formula  theory  remark  work of separation [J/m²]
film of Ir(001) on anti-anatase-type Mo2N(001)  ML-r2SCAN+rVV10  this method failed a lab check  4.7
film of La(111) on ZrO2(100) (polar orthorhombic hafnia type)  ML-r2SCAN+rVV10  this method failed a lab check  1.9
film of Ga(010) on V-terminated aluminium diboride-type VB2(0001)  ML-r2SCAN+rVV10  this method failed a lab check  3.8
film of TiAl(101) on wolframite-type InTaO4(010)  ML-r2SCAN+rVV10  this method failed a lab check  2.4